Estimated by a model fitted to DFT

## cubic YPt<sub>3</sub>(111) deposited on rhombohedral Sb<sub>2</sub>Te<sub>3</sub>(0001)
surrogate r2SCAN+rVV10 results
remark: this method failed a lab check: work of separation
W<sub>sep</sub>: 1.29 J m-2

## cubic NbRh<sub>3</sub>(100) deposited on hexagonal PdTe(10-10)
surrogate r2SCAN+rVV10 results
W<sub>sep</sub>: 2.93 J m-2

## orthorhombic Cu<sub>3</sub>Ge(100) deposited on trigonal SrSb<sub>2</sub>O<sub>6</sub>(11-20)
surrogate r2SCAN+rVV10 results
remark: this method failed a lab check: work of separation
W<sub>sep</sub>: 1.41 J m-2

## monoclinic Ga<sub>2</sub>O<sub>3</sub>(100) deposited on cubic ZnRh<sub>2</sub>O<sub>4</sub>(100)
surrogate r2SCAN+rVV10 results
W<sub>sep</sub>: 1.37 J m-2